A fitted model's guesses for known or invented materials (not calculations)

Q: What does ML-r²SCAN+rVV10 and r²SCAN give for Ca2BeSe3 (No. 9)?
A: The maximum thickness-shear electromechanical coupling coefficient k² is 10.5 %.

Q: What does ML-DFT-r2SCAN give for In14SnSb (No. 38)?
A: The electronic density of states at the Fermi level N(EF) is 0.428 per eV per atom.

Task: estimate the ML-DFT-r2SCAN result for Sn2TePtO8 (No. 1).
Answer: hole density-of-states effective mass 5.5 m_0

Q: What does ML-DFT-r2SCAN give for Fe3Ni2Pt4 (No. 12)?
A: The widest phononic band gap is 3 1/cm.

Q: What does ML-DFT-r2SCAN give for Ca4YO5 (No. 139)?
A: The electronic density of states at the Fermi level N(EF) is 0.124 per eV per atom.

Q: What does ML-DFT-r2SCAN give for TbNi4As2 (No. 136)?
A: The cV(298 K) is 0.299 J g⁻¹ K⁻¹.

Q: What does ML-DFT-r2SCAN give for BaP5Sb2 (No. 25)?
A: The σ_abs/V for a small spherical nanoparticle in water at λ = 700–1350 nm is 4.09 μm²/μm³.

Q: What does ML-r²SCAN+rVV10 with HSE06 band edges give for Sn_{In} in InSb (No. 216) (optimal growth conditions for forming the defect) (remark: further charges may be stable)?
A: The defect formation energy at the valence band maximum (q = 0) is 0.24 eV.

Task: estimate the ML-DFT-r2SCAN result for Ag6MgF12 (No. 148).
Answer: F_vib(600 K) -144 meV per atom

Task: estimate the ML-DFT-r2SCAN result for Sr3Ca3Si4N6 (No. 33).
Answer: electron polaron stabilization energy 84 meV

Task: estimate the ML-DFT-r2SCAN result for Ti2PtSnZn2 (No. 187).
Answer: σ_abs/V for a small spherical nanoparticle in water at λ = 400–700 nm 15.2 μm²/μm³

Task: estimate the ML-r²SCAN+rVV10 result for Mg2P2Se6 (No. 164).
Answer: stiffness coefficient c12 30 GPa